Output of a DFT surrogate for real and hypothetical materials

Calculations on the (-111) surface of Mo5Ni [P-1] with ML-r²SCAN yield a surface energy σ of 2.89 J/m².

With ML-r²SCAN, we obtain for the (011) surface of ScPdB [Cmcm] a surface energy σ of 1.81 J/m².

Calculations on the (100) surface of Fe4Si7Ta4 [I4/mmm] with ML-r²SCAN yield a surface energy σ of 2.21 J/m².

Calculations on the (110) surface of Ba3O4Pb [Pm-3m] with ML-r²SCAN yield a surface energy σ of 0.47 J/m².